Estimates for ideal, clean interfaces

We ran ML-predicted r²SCAN+rVV10 on P-3m1 CaO2H2(0001) on R-3 ZnPdF6(0001) and found that its ideal work of separation is 0.74 J/m2. We ran ML-predicted r²SCAN+rVV10 on CaAl4O7(110) (C2/c) with a NbSb2(20-1) (C2/m) overlayer (remark: this method failed a lab check: work of separation) and found that its ideal work of separation is 0.81 J/m2. When LuPd(111) (Pm-3m) with an Ag(110) (Fm-3m) overlayer is calculated with ML-predicted r²SCAN+rVV10, the ideal work of separation is 2.62 J/m2. We ran ML-predicted r²SCAN+rVV10 on TaAs(101) (I41md) with a Mg(10-10) (P63/mmc) overlayer and found that its ideal work of separation is 1.82 J/m2.